Within ML-r2SCAN+U, SrMgAs2O7 [P21/c] (temp. 300 K) is found to have a κ_L (isotopically pure) of 2.49 W m⁻¹ K⁻¹.
Within ML-r2SCAN, the (111) surface of In4SnPo4 [Pa-3] is found to have an ionisation energy of 4.94 eV.